Surrogate-model predictions

Q: What does ML-r²SCAN+rVV10 give for P63/mmc Ta2AlC(0001) on P-6m2 WC(10-11)?
A: The work of interfacial separation is 5.66 J/m2.

Task: estimate the ML-r²SCAN+rVV10 result for the Rb2Se(110)/LaFeO3(100) interface.
Answer: work of interfacial separation 0.7 J/m2

Q: What does ML-r²SCAN+rVV10 give for the LaSe(100)/NbIr(110) interface?
A: The work of interfacial separation is 2.31 J/m2.

Q: What does ML-r²SCAN+rVV10 give for P21212 Pd7Se4(100) on Cmc21 Bi2GeO5(100) (remark: this method failed a lab check: work of separation)?
A: The work of interfacial separation is 0.93 J/m2.

Q: What does ML-r²SCAN+rVV10 give for the Zr5Al3C(10-11)/CsO(011) interface (remark: this method failed a lab check: work of separation)?
A: The work of interfacial separation is 0.81 J/m2.

Task: estimate the ML-r²SCAN+rVV10 result for the AgCu2PS4(010)/FeSi2(110) interface.
Answer: work of interfacial separation 1.31 J/m2

Task: estimate the ML-r²SCAN+rVV10 result for the rhombohedral InSe(0001)/KNdS2(0001) interface.
Answer: work of interfacial separation 0.23 J/m2

Task: estimate the ML-r²SCAN+rVV10 result for Fm-3m ThGe(100) on Fm-3m PbSe(100) (remark: this method failed a lab check: work of separation).
Answer: work of interfacial separation 1.55 J/m2

Q: What does ML-r²SCAN+rVV10 give for R3c LiNbO3(11-20) on R-3 MgPdF6(11-20)?
A: The work of interfacial separation is 0.69 J/m2.

Task: estimate the ML-r²SCAN+rVV10 result for Ag(001)/V-terminated VB2(0001) (remark: this method has passed no lab check, and failed one on pairs that react).
Answer: work of separation (WoS) 3.18 J/m2

Q: What does ML-r²SCAN+rVV10 give for Sb(0001)/Si2N2O(010) (remark: this method failed its lab check)?
A: The work of separation (WoS) is 0.52 J/m2.

Q: What does ML-r²SCAN+rVV10 give for the PdCu3(100)/Nb3Sn(110) interface?
A: The work of interfacial separation is 3.98 J/m2.

Q: What does ML-r²SCAN+rVV10 give for the FePd(001)/ZrSi(010) interface?
A: The work of interfacial separation is 4.97 J/m2.

Q: What does ML-r²SCAN+rVV10 give for Pm-3n Mo3Ga(100) on I-43d Cu15Si4(100)?
A: The work of interfacial separation is 4.26 J/m2.

Q: What does ML-r²SCAN+rVV10 give for Cu3Au(111)/Sr-terminated SrZrO3(101) (remark: this method failed a lab check: a work of adhesion's change between two substrates)?
A: The work of separation (WoS) is 1.26 J/m2.

Task: estimate the ML-r²SCAN+rVV10 result for the PdCu3(110)/ScB12(110) interface.
Answer: work of interfacial separation 3.8 J/m2